In place of calculations or measurements, all entries below give a machine-learned model's estimate of what the named method would yield. Some random noise has been added.

Entry for CaO(110) (rock salt structure) covered first with 0.85 ML of C and then with Pd(111) (remark: not checked against measurements): surrogate r2SCAN interfacial work of separation = 1.5 J/m².
The surrogate r2SCAN number for the relaxed separation work of the Au(111)/AlF3(01-12) (rhombohedral trifluoride structure) interface with 8.3 S atoms per square nanometre (remark: not checked against measurements) is about 0.3 J/m².
With surrogate r2SCAN+rVV10, the film-substrate work of separation (including relaxation, with the impurity remaining on the surface where it is more stable) for the Rh(111)/MgF2(101) (rutile structure) junction incorporating Cl at an areal density of 12.8 nm^-2 (remark: this method failed a lab check: a work of adhesion's change between two substrates) is 0.5 J/m².
In this work, the relaxed separation energy per unit area for MoB(112) (α-MoB structure) coated with TiN(001), with a sheet density of 1.4e15 S atoms per cm² at the boundary (remark: this method has passed no lab check, and failed one on pairs that react) at the surrogate r2SCAN+rVV10 level is 0.9 J/m².
Applied to an interface holding a sheet density of 1.3e15 F atoms per cm² between Rh(111) and Si-ended X1 oxyorthosilicate-type La2SiO5(010) (remark: this method failed a lab check: a work of adhesion's change between two substrates), surrogate r2SCAN+rVV10 gives the interfacial work of separation as 1.45 J/m2.
The entry for the interface between Pd(001) and B-ended CuAl2-type Mo2B(001) containing S at a dose of 1.3e15 cm^-2 (remark: this method has passed no lab check, and failed one on pairs that react) records the surrogate r2SCAN+rVV10 relaxed film-substrate work of separation as about 2.0 J/m².
Based on surrogate r2SCAN+rVV10, the relaxed work of adhesion for a film of In(101) on tetragonal zirconia-type HfO2(101) with S at 0.58 monolayer coverage at the interface (remark: this method failed a lab check: a work of adhesion's change between two substrates) is estimated at about 0.65 J/m2.
Result for the Tl(0001)/anti-rutile-type Ti2N(110) interface after the addition of O at a dose of 1.0e15 cm^-2 (remark: this method has passed no lab check, and failed one on pairs that react), surrogate r2SCAN+rVV10 level, interfacial work of separation (both surfaces relaxed, impurity retained by the one that binds it more strongly): 0.8 J/m2.
In the surrogate r2SCAN description of the W(110)/Hf-ended SrHfO3(101) (orthorhombic perovskite structure) stack with Cl impurities at 1.2e15 cm⁻² between the layers (remark: not checked against measurements), the impurity-modified work of separation is 0.4 J/m2.
System: an interface holding 4.6 N atoms per square nanometre between Cu(111) and molybdite-type MoO3(100) (remark: this method failed a lab check: a work of adhesion's change between two substrates); functional: surrogate r2SCAN+rVV10; work of separation: about 0.78 J/m².
